Surrogate-model predictions

silicon, interstitial Fe paired with the Co_i defect at nearest-neighbour distance; ML-predicted HSE06; complex binding energy for total charge +1: 0.28 eV
β-Si3N4, nearest-neighbor pair of Sn in place of one Si atom and As on the N site; ML-estimated HSE06 (remark: shallow levels aren't counted); +2/+1 level, VBM-referenced: 0.73 eV
HfSiO4 (I41/amd), hafnium vacancy beside beryllium substituting for hafnium; surrogate HSE06; binding energy evaluated at mid-gap: -1.78 eV
zinc-blende GaAs, Ga_As-F_i complex; ML-HSE06; binding energy (positive if they attract) (Ga_As(-1) + F_i(-1) → Ga_As–F_i(-2)): 0.1 eV
β-Ga2O3, Mg_Ga substitution paired with an extra, interstitial copper atom; estimated HSE06; pair binding energy for a Fermi level at the conduction band's bottom: 0.63 eV
HfZrO4 (Pc), Ga_Hf-Co_i pair, an ordered alloy; ML-HSE06; complex binding energy, Ga_Hf(-1) + Co_i(-1) → Ga_Hf–Co_i(-2): 0.63 eV
quartz (SiO2) (P3221), Ag at a site normally held by Si and the Re-on-Si substitution side by side; ML-estimated HSE06 (remark: shallow levels aren't counted); -2/-3 transition level relative to the CBM (downward): 1.06 eV
monoclinic ZrO2, 1NN complex of N on the O sublattice with Cu at a site normally held by Zr; ML-HSE06; energy lowering upon pairing, Cu_Zr(-1) + N_O(+1) → Cu_Zr–N_O(0): 2.54 eV
cuprite Cu2O, complex of interstitial F and a single B atom replacing Cu at nearest-neighbour separation; surrogate HSE06; binding energy at E_F = mid-gap: 1.45 eV
zinc-blende SiGe (F-43m), 1NN complex of the Li_i defect with F substituting for Si, an ordered alloy; surrogate HSE06; fixed-charge binding energy for F_Si(-1) + Li_i(+1) + 2 e⁻ → F_Si–Li_i(-2): 1.32 eV
AlN, Se_int in charge state +2, wurtzite; estimated r2SCAN; migration barrier: 1.62 eV
diamond-cubic Ge (Fd-3m), 1NN complex of interstitial Cl with one Bi atom in place of a host Ge atom; ML-estimated HSE06; binding energy (positive if they attract) (between neutral defects): 0.41 eV